orthorhombic SnCd2Te2S in Cmc21 by ML-r²SCAN+rVV10 -> enthalpy of formation -0.43 eV atom⁻¹
tetragonal CaBeBCN in P4/mbm by ML-r²SCAN -> clamped-ion permittivity ε_∞ computed with the r2SCAN functional 6.74